Every entry in this file is a machine-learned estimate of what the listed functional would return, not a calculated or measured result. Some random noise has been added.

The value we adopt for the ML-DFT (r2SCAN) dopant segregation energy of the H_i defect sitting between the a-ScTaO₄ film and the Si (001) surface (remark: an idealized interface; a learned potential made the glass) is -0.8 eV.
Estimated relaxed film-substrate work of separation for the Ga (010)/MgF₂ (110) interface with chlorine impurities at 8.4e14 cm⁻² (remark: this method failed a lab check: a work of adhesion's change between two substrates) (ML-r²SCAN+rVV10): about 0.4 J/m^2.
Based on ML-hybrid DFT (HSE06), the binding energy (positive if they attract) (between neutral defects) for Au on B's site next to interstitial vanadium in h-BN (P63/mmc) is estimated at 6.02 eV.
The binding energy of the complex (neutral pair from neutral constituents, positive if bound) for the S_As-Ti_Ga associate in CuAu-I ordered In0.5Ga0.5As (P-4m2, an ordered alloy), according to ML-hybrid DFT (HSE06), is 0.66 eV.
The dopant segregation energy for sulfur occupying one Ge site at the buried interface of NbGe₂ (CrSi2 type)-covered Ge (110) (remark: an idealized interface), according to ML-DFT (r2SCAN), is -2.6 eV.
What does ML-hybrid DFT (HSE06) give for the Eb (neutral defects, energy cost of separating the pair) of a vacancy of Si next to B on Si's site in ZrSiO4 (I41/amd)? 3.0 eV.
[ML-hybrid DFT (HSE06)] The pairing energy (energy cost of separating the pair) for neutral pair from neutral constituents for Cl on As's site next to F on As's site in zinc-blende AlAs (F-43m) is 1.6 eV.
Within the ML-DFT (r2SCAN) approximation, the relaxed separation energy per unit area for NiAl (110) bonded to Mo₂C (111) with 4.1e14 carbon atoms per square centimetre in between (remark: not checked against measurements) takes the value about 2.4 J/m^2.
The short answer is that the ML-hybrid DFT (HSE06) pair binding energy (energy cost of separating the pair) for neutral defects for the N–Pd complex (N_{Ge}–Pd_{i}) in zinc-blende SiGe (ordered mixed crystal) is 1.43 eV.
The ML-r²SCAN+rVV10 data give the film-substrate work of separation (including relaxation, with the impurity remaining on the surface where it is more stable) for an overlayer of Al₃Sc (111) on C54-type TiSi₂ (111) with a sheet density of 9.6e14 nitrogen atoms per cm² at the buried interface (remark: this method has passed no lab check, and failed one on pairs that react) as 1.3 J/m^2.
Applied to one silver atom in an interstitial position bound to a vacancy decorated with three N on adjacent substitutional sites in diamond cubic Si (Fd3̄m) (remark: all defects neutral), ML-hybrid DFT (HSE06) gives the binding energy of the added interstitial as 3.30 eV.
